ML estimates

[ML-r2SCAN+rVV10] Cs3Li2PuBr9 (P-3m1): m_h* = 2.34 m_0
[ML-r2SCAN+rVV10] amorphous Al87Sc13 oxide (remark: a learned potential made the glass): ΔE_f = -3.31 eV/atom
[ML-r2SCAN] ordered Mg0.75Zn0.25O (I-43m), (110) facet: specific surface energy = 1.66 J m-2
[ML-r2SCAN+rVV10] Cs2Ag2ZrS4 (P42/mcm): m_h* = 1.11 m_0
[ML-r2SCAN] Sr9P5HBr2 (C2/m) (remark: without LO-TO splitting): highest phonon wavenumber at q = 0 (without LO–TO splitting) = 507 1/cm
[ML-r2SCAN] Hf4Nb6Al3Si19 (P2/m): incompressibility = 158 GPa
[ML-HSE06] Ga3V8(BO3)11 (R32): predicted E_gap = 3.02 eV
[ML-r2SCAN+D3] amorphous Se-Si-S-Ge (16 at.% Si, 13 at.% S and 7 at.% Ge, balance Se) (remark: a learned potential made the glass): formation energy E_f = -0.24 eV/atom
[ML-HSE06] LiSr2(CN2)Br3 (Fd-3m): electronic part of the relative permittivity (ε_el) = 3.20
[ML-HSE06] Sr2Sc2O5 (R3m), (10-14) surface, from the bulk band edges: ionization energy = 4.64 eV
[ML-r2SCAN] Y6Ti9Ni3B4Pd2 (I4mm): incompressibility = 107 GPa
[ML-r2SCAN+rVV10] bilayer of HfTe3 (remark: this method failed a lab check): ideal work of separation = 0.381 J m-2